Estimated by a model fitted to DFT

estimated r²SCAN+rVV10 gives Ag(001) bonded to anti-CdI2-structured Nb2C(01−12) (remark: this method has passed no lab check, and failed one on pairs that react) a work of separation of 2.34 J/m².

estimated r²SCAN+rVV10 predicts that a film of NdHg(111) [Pm-3m] on Al2O3(0001) [R-3c] (remark: this method failed a lab check: work of separation) has a work of separation of 1.82 J/m².

estimated r²SCAN+rVV10 gives Pm-3m TmIn3(110) on Pnma MoO3(100) (remark: this method failed a lab check: work of separation) a work of separation of 2.23 J/m².

estimated r²SCAN+rVV10 gives a film of Ba2ZrO4(001) [I4/mmm] on ZnIn2Te4(100) [I-4] a work of separation of 0.34 J/m².

estimated r²SCAN+rVV10 gives a film of NbO(110) [Pm-3m] on TaO2(100) [P4_2/mnm] a work of separation of 1.4 J/m².

estimated r²SCAN+rVV10 gives a film of Ti3SiC2(0001) [P6_3/mmc] on ZnV2O6(10-1) [C2/m] (remark: this method failed a lab check: work of separation) a work of separation of 4.59 J/m².

estimated r²SCAN+rVV10 predicts that Pm-3m TlBr(110) on R-3m Ge4As2Te7(0001) has a work of separation of 0.3 J/m².

estimated r²SCAN+rVV10 gives a film of ZnSnSb2(110) [I-42d] on AgGaTe2(110) [I-42d] a work of separation of 1.04 J/m².

estimated r²SCAN+rVV10 gives Cmcm CrB(021) on I41/amd HfSiO4(110) (remark: this method failed a lab check: work of separation) a work of separation of 2.04 J/m².

estimated r²SCAN+rVV10 predicts that a film of GaN(0001)A [P6_3mc] on ScCl3(0001) [R-3] has a work of separation of 0.72 J/m².

estimated r²SCAN+rVV10 predicts that a film of V3B2(100) [P4/mbm] on Nb2Se9(010) [P-1] (remark: this method failed a lab check: work of separation) has a work of separation of 3.38 J/m².

estimated r²SCAN+rVV10 predicts that a film of Be(0001) [P6_3/mmc] on VB(010) [Cmcm] has a work of separation of 4.97 J/m².